Estimates for ideal, clean interfaces

[ML-estimated r2SCAN+rVV10] TiSi2 (021) (Cmcm)/Bi3Se4 (0001) junction: ideal work of separation = 1.2 J/m^2
[ML-estimated r2SCAN+rVV10] CuPd(110) on Nb2O5(100) (B-type pentoxide structure) (remark: this method failed a lab check: a work of adhesion's change between two substrates): ideal work of separation = 1.1 J/m^2
[ML-estimated r2SCAN+rVV10] Sc5Ge3 (0001)/AcCl3 (10-10) junction (remark: this method failed a lab check: work of separation): ideal work of separation = 0.8 J/m^2
[ML-estimated r2SCAN+rVV10] P63/mmc Ti(0001) on Fm-3m TbAs(100): ideal work of separation = 2.5 J/m^2
[ML-estimated r2SCAN+rVV10] V (100)/K2MgH4 (001) junction (remark: this method failed a lab check: work of separation): ideal work of separation = 0.4 J/m^2
[ML-estimated r2SCAN+rVV10] Sc2C (10-10)/DyH2 (111) junction: ideal work of separation = 1.6 J/m^2
[ML-estimated r2SCAN+rVV10] Sm2O2Te (101)/ThO2 (111) junction: ideal work of separation = 0.9 J/m^2
[ML-estimated r2SCAN+rVV10] TiTc (110)/Ir (110) junction: ideal work of separation = 5.7 J/m^2
[ML-estimated r2SCAN+rVV10] CdTe (110)/PrCuS2 (001) junction: ideal work of separation = 0.5 J/m^2
[ML-estimated r2SCAN+rVV10] Sn (110)/t-ZrO2 (001) junction (remark: this method failed a lab check: work of separation): ideal work of separation = 0.5 J/m^2
[ML-estimated r2SCAN+rVV10] Pd (110)/RbLaS2 (10-14) junction (remark: this method failed a lab check: work of separation): ideal work of separation = 1.5 J/m^2
[ML-estimated r2SCAN+rVV10] I4/mcm Ta2Ni(110) on Im-3m Li(110): ideal work of separation = 2.3 J/m^2
[ML-estimated r2SCAN+rVV10] Cmcm SnSe(010) on P63/mmc Na3As(0001): ideal work of separation = 0.5 J/m^2
[ML-estimated r2SCAN+rVV10] TiSi-terminated Ti5Si3 (10−11)–Ir (001) interface (remark: this method has passed no lab check, and failed one on pairs that react): ideal work of separation = 5.6 J/m^2
[ML-estimated r2SCAN+rVV10] Pm-3m YZn(100) on Cmcm ScGe(001): ideal work of separation = 2.2 J/m^2
[ML-estimated r2SCAN+rVV10] Ti-terminated Ti3AlC2 (0001)–Cu (111) interface (remark: this method has passed no lab check, and failed one on pairs that react): ideal work of separation = 4.1 J/m^2
[ML-estimated r2SCAN+rVV10] YbIn (111)/NbAu2 (10-10) junction: ideal work of separation = 3.2 J/m^2
[ML-estimated r2SCAN+rVV10] I41/amd TbAsO4(110) on I4/mmm CaO2(001): ideal work of separation = 0.9 J/m^2
[ML-estimated r2SCAN+rVV10] Sr(001) on Si-ended La2SiO5(010) (X1 oxyorthosilicate structure) (remark: this method failed a lab check: a work of adhesion's change between two substrates): ideal work of separation = 0.8 J/m^2
[ML-estimated r2SCAN+rVV10] Ta2N (10-10)/PtSi (100) junction: ideal work of separation = 3.6 J/m^2
[ML-estimated r2SCAN+rVV10] Nb3Au (100)/YN (100) junction (remark: this method failed a lab check: work of separation): ideal work of separation = 2 J/m^2
[ML-estimated r2SCAN+rVV10] P-42m AgIn5Se8(001) on P4/nmm BaHfN2(001): ideal work of separation = 0.8 J/m^2
[ML-estimated r2SCAN+rVV10] Pm-3n Cr3Si(111) on Im-3m W(100): ideal work of separation = 6.1 J/m^2
[ML-estimated r2SCAN+rVV10] FeSn (20-21)/Ta2C (10-10) junction: ideal work of separation = 3.6 J/m^2